Output of a DFT surrogate:

compound  symmetry  system  theory  remark  result
rubidium cadmium chloride (RbCdCl3)  Pnma  Y on the Cd site (Y_Cd)  ML-r²SCAN+rVV10 with HSE06 band edges  further charges may be stable  transition level above valence band (0/-1) 4.43 eV
strontium vanadium oxide (Sr2V2O7)  Cmc21  -  ML-HSEsol  -  estimated band gap 3.45 eV
Zn2Cu2Sn5Ru2 intermetallic  Pna21  (001)-oriented surface  ML-r²SCAN+rVV10  -  work function 4.41 eV
film of Bi3Ba on a-HfO2  -  -  ML-r²SCAN  a learned potential made the glass  unrelaxed work of separation 1.40 J/m²
NaZr2C3  P21/m  neutral C vacancy, C-rich  ML-r²SCAN  -  formation energy 0.75 eV
FeB  R-3m  B and Fe on each other's sites, charge: 0  ML-r²SCAN  -  energy to exchange two nearby atoms 4.25 eV
Ca3TiCuO6  Pbam  -  ML-r²SCAN+rVV10  -  bulk modulus 133 GPa
Be2(PO4)Br  P21/c  -  ML-r²SCAN  -  hole mass 5.2 m_e
platinum rhodium selenide (Pt2RhSe6)  Pmm2  -  ML-r²SCAN  -  bulk modulus 52 GPa
ordered Cs0.2K0.8Br  I-43m  -  ML-HSE  -  estimated band gap 5.55 eV
Ba2AuSn2 intermetallic  C2/m  -  ML-HSE  -  estimated band gap 0.00 eV
NiSi2(110)/1L PtTe2 junction  -  -  ML-r²SCAN+rVV10 with HSE06 band edges  this method failed a lab check  electron barrier 0.80 eV
lead hafnium oxide (PbHf3O7)  P21/m  -  ML-HSE  without LO-TO splitting  highest zone-center phonon frequency 828 cm-1
YNi3 intermetallic  Cm  -  ML-revTPSS  -  formation energy -0.32 eV/atom
amorphous Sb68Te32  -  -  ML-r²SCAN with HSE06's shift  a learned potential made the glass; this method failed a lab check  estimated Tauc gap 0.29 eV
amorphous Hf70B30  -  -  ML-r²SCAN  a learned potential made the glass; the modulus is about 15% above a fully relaxed glass's  Young's modulus 136 GPa
RbBa4Sb3O  I4/mcm  -  ML-HSE  -  estimated band gap 1.68 eV
Cu3Mg2SbO6  R-3c  -  ML-r²SCAN+rVV10  -  formation energy -1.73 eV/atom
Cd0.875Hg0.125S/Hg0.3125Zn0.6875S0.5Se0.5 heterostructure, strained to InAs (001)  -  -  ML-HSE06 + SOC  this method failed a lab check  hole barrier from the first layer into the second -0.54 eV
SrMo3O8  P21/m  (10-1) surface  ML-r²SCAN+U  -  ionization energy 4.81 eV
amorphous 87HfO2–8CaO–5SiO2 (mol%)  -  -  ML-r²SCAN+rVV10  a learned potential made the glass  formation energy -3.68 eV/atom
Hf2N2S  P63/mmc  -  ML-r²SCAN  -  static dielectric constant 20.3
C14H30N4O10  P-1  -  ML-r²SCAN  -  bulk modulus 18.8 GPa
manganese gallium nickel germanide (MnGaNiGe)  F-43m  -  ML-r²SCAN  -  estimated band gap 0.00 eV